# Neural-network predictions (not simulated directly)

Crystal, Symmetry, Case, Theory, Remark, Result
glassy Zr0.72Lu0.18Al0.1O1.86, -, -, ML-r²SCAN+rVV10, a learned potential made the glass, density ρ 6.00 g/cm3
V2GaFeO8, "C2/m, monoclinic", -, ML-r²SCAN+U, -, hole effective mass 2.58 m₀
CsAsP2O8, "P-3, trigonal", -, ML-HSE06, -, estimated energy gap 5.39 eV
GaRbGe2SeS, "P-3m1, trigonal", (0001) surface, ML-r²SCAN+rVV10, -, ionization energy 1.85 eV
MnBeSi2O6, "C2/c, monoclinic", -, ML-r²SCAN+U, -, bulk modulus 120 GPa
Nb2Ba4TeO12, "R3m, rhombohedral", substitutional Ru impurity at the Te site, ML-r²SCAN with HSE06 band edges, further charges may be stable, (0/−) defect level above the top of the valence band 1.45 eV
glassy Se0.52Sb0.33Ge0.15, -, -, ML-r2SCAN, a learned potential made the glass, static dielectric constant ε_0 22.6
"PdSn3 on Si(001), with segregated Pt", -, -, ML-r2SCAN, -, interfacial energy γ 0.40 J/m2
SrMn12SiGe11Rh2, "Amm2, orthorhombic", -, ML-r2SCAN, -, bulk modulus 86 GPa
BaCsB3O6, "P321, trigonal", "(10-10) surface, from the bulk band edges", ML-HSE06, -, ionization energy 6.46 eV
CuIrCoSi, "F-43m, cubic", -, ML-r2SCAN, without LO-TO splitting, maximum zone-center phonon frequency (no LO-TO splitting) 325 cm^-1
Sc2CaTe4, "Pnma, orthorhombic", (210) surface, ML-r2SCAN, -, surface energy γ 0.48 J/m2
Na2Hg(CO3)2, R-3, "Hg migration by the vacancy mechanism, charge: 2, path: the easiest", ML-HSE06 on a learned potential's paths, -, activation barrier for hopping 0.95 eV
Hg3OCl4, "P213, cubic", -, ML-r2SCAN, -, estimated energy gap 1.97 eV
SrIr2Sb2, P21/m, (001) surface, ML-r2SCAN, -, surface energy γ 0.91 J/m2
Th2CuAu3, P6/mmm, -, ML-r2SCAN, -, shear modulus G 36.5 GPa
Mo12Zn7Rb2O32, "R-3m, rhombohedral", -, ML-r2SCAN, -, ΔH_f -1.98 eV per atom
Na(110) on CrB-type TaB(111), -, -, ML-r²SCAN+rVV10, this method failed a lab check, interfacial work of separation 1.36 J/m2
Gd3AlO6, R-3, at 300 K, ML-r2SCAN, -, lattice thermal conductivity κ_pure of isotopically pure material 7.6 W/mK
KIr3O6, P-31m, "K and O on each other's sites, charge: 0", ML-r2SCAN, -, antisite pair formation energy (nearby sites) 5.22 eV
Sr2Ge3O8, "C2/m, monoclinic", -, ML-r²SCANh, without LO-TO splitting, maximum zone-center phonon frequency (no LO-TO splitting) 737 cm^-1
Co2NiCaO6, "C2/m, monoclinic", -, ML-r2SCAN, -, hole effective mass 3.3 m₀
Zn4TeSe3, P3m1, at 300 K, ML-r²SCAN+rVV10, -, lattice thermal conductivity κ_pure of isotopically pure material 12.1 W/mK
CuHf2Sb4, "P-4m2, tetragonal", (001) surface, ML-RPBE, -, DFT-RPBE adsorption energy E_ads of H 0.01 eV